{"formula": "CuF8La2", "sg": "C2/m", "xc": "ML-r²SCAN", "amorphous limit of the lattice thermal conductivity [W m-1 K-1]": 0.82}
{"formula": "HfV3S6", "sg": "P31m", "xc": "ML-r²SCAN", "remark": "probably metallic, and in good metals electrons carry most of the heat", "amorphous limit of the lattice thermal conductivity [W m-1 K-1]": 0.9}
{"formula": "Fe2Ag9MoO18", "sg": "Pca21", "xc": "ML-r²SCAN", "amorphous limit of the lattice thermal conductivity [W m-1 K-1]": 1.0}
{"formula": "Nb2S11Tl4", "sg": "Pnna", "xc": "ML-r2SCAN+rVV10", "amorphous limit of the lattice thermal conductivity [W m-1 K-1]": 0.35}
{"formula": "Ag2BaZn2", "sg": "I4/mmm", "xc": "ML-r²SCAN", "remark": "probably metallic, and in good metals electrons carry most of the heat", "amorphous limit of the lattice thermal conductivity [W m-1 K-1]": 0.40}
{"formula": "AuSiTa2", "sg": "P21/m", "xc": "ML-r²SCAN", "remark": "probably metallic, and in good metals electrons carry most of the heat", "amorphous limit of the lattice thermal conductivity [W m-1 K-1]": 0.80}
{"formula": "RhSc2Zr2", "sg": "I4/mmm", "xc": "ML-r²SCAN", "remark": "probably metallic, and in good metals electrons carry most of the heat", "amorphous limit of the lattice thermal conductivity [W m-1 K-1]": 0.74}
{"formula": "Co4MgY3", "sg": "R-3m", "xc": "ML-r²SCAN", "remark": "probably metallic, and in good metals electrons carry most of the heat", "amorphous limit of the lattice thermal conductivity [W m-1 K-1]": 0.80}